Values estimated by a neural network for possibly hypothetical materials

[ML-HSE] Li6Ti2O7 (C2/c): predicted VBM–CBM gap = 4.69 eV
[ML-evGW0] BaSrTeSe (R3m): predicted VBM–CBM gap = 3.36 eV